Surrogate-model predictions

hexagonal La(0001) on fcc Co(110)
functional: ML-predicted r²SCAN+rVV10
work per unit area to separate the interface into two free surfaces: 3.68 J m⁻²